Rough figures, taken from calculations and perturbed at random.

Going by approximate HSE06, the Eb (energy cost of separating the pair) for neutral pair from neutral constituents for the (In_Ga–P_N) defect complex in GaN should be about -0.2 eV.
In approximate HSE06, the Eb (energy cost of separating the pair) for neutral pair from neutral constituents associated with As on Si's site next to C on O's site in α-quartz SiO2 (P3221) (remark: As_Si–C_O can rearrange into a lower defect) is 3.9 eV.
In the case of N on O's site next to W on In's site in bixbyite In2O3 (Ia-3), the Eb (energy cost of separating the pair) for neutral pair from neutral constituents from approximate HSE06 is 3.04 eV.
Based on approximate HSE06, the Eb (energy cost of separating the pair) for neutral pair from neutral constituents for the (Zn_Ga–Zn_Ga) defect complex in InGaZnO4 (P2/m, an ordered alloy) is estimated at about 0.02 eV.
With the approximate HSE06 functional, the Eb (energy cost of separating the pair) for neutral pair from neutral constituents for the (C_O–Sn_Ga) defect complex in monoclinic Ga2O3 works out to 1.0 eV.
If you need the Eb (energy cost of separating the pair) for neutral pair from neutral constituents for the (Al_Zn–Li_Zn) defect complex in ZnSe, approximate HSE06 gives 3.2 eV.
The Eb (energy cost of separating the pair) for neutral pair from neutral constituents that approximate HSE06 assigns to a vacancy of Sc next to interstitial H in cubic Sc2O3 (Ia-3) is 5.5 eV.
For the Eb (energy cost of separating the pair) for neutral pair from neutral constituents for the (Ga_Ge–V_O) defect complex in argutite (GeO2), the approximate HSE06 value is 2.82 eV.
The approximate HSE06 number for the Eb (energy cost of separating the pair) for neutral pair from neutral constituents of Hf on Zr's site next to interstitial H in monoclinic ZrO2 (P21/c) is about -0.25 eV.
